Be8N5 (space group C2/m, #12) by ML-DFT-r2SCAN -> compression modulus 197 GPa
Mn3CoIr24 (space group R-3m, #166) by ML-DFT-r2SCAN -> ħω_p 4.89 eV
YIr4Si2 (space group P42/mnm) by ML-r2SCAN, from the Fermi surface -> mean plasma frequency 3.33 eV
Ba3Y2WO9 (space group P-3m1, #164), temp. 300 K by ML-DFT-r2SCAN -> phonon thermal conductivity of the isotopically pure crystal 2.49 W/m-K
Ga2Si2O7 (space group P2_1/c, #14), Si-site Rh by ML-DFT-HSE06 (remark: further charges may be stable) -> trap level Et − Ev (0/1−) 2.95 eV
YC6N9 (space group Cmcm, #63) by ML-DFT-r2SCAN (remark: without LO-TO splitting) -> highest phonon wavenumber at q = 0 (without LO–TO splitting) 2439 cm⁻¹
tungsten diphosphide (021) deposited on scandium oxysulfide (0001) by ML-r2SCAN+rVV10 with HSE06 band edges (remark: this method failed a lab check) -> electron injection barrier 1.24 eV
ScCo3Ni2Sn3 (space group Amm2, #38) by ML-DFT-r2SCAN (remark: without LO-TO splitting) -> highest phonon wavenumber at q = 0 (without LO–TO splitting) 272 cm⁻¹
SrSiTeO6 (space group P-31c) by ML-r2SCAN+U -> hole effective mass mp* 7.4 m₀
TlMg2ClO6 (space group Amm2) by ML-r2SCAN+U -> compression modulus 72 GPa
amorphous Te-Se-K (7 at.% Se and 3 at.% K, balance Te) by ML-r2SCAN with HSE06's shift (remark: a learned potential made the glass; this method failed a lab check) -> estimated Tauc bandgap Eg 0.49 eV
crystalline Ta3ZrC4 gate electrode on a-Al2O3, with 4.5 O/nm² at the interface by ML-DFT-r2SCAN (remark: a learned potential made the glass; this method failed a lab check) -> effective work function 4.00 eV
amorphous Ca35Nb29La29Zr7 oxide by ML-DFT-r2SCAN (remark: a learned potential made the glass) -> εs 20.1
Rb3VO2S2 (space group Fmm2, #42), O-site N by ML-DFT-HSE06 (remark: further charges may be stable) -> trap level Et − Ev (0/1−) 1.61 eV
La2SiO5 (space group P21/c), Zr on La's site by ML-DFT-HSE06 (remark: further charges may be stable) -> trap level Et − Ev (1+/0) 5.33 eV
silicon gate electrode on a-Al2O3 by ML-DFT-r2SCAN (remark: a learned potential made the glass) -> unrelaxed work of separation 1.81 J/m2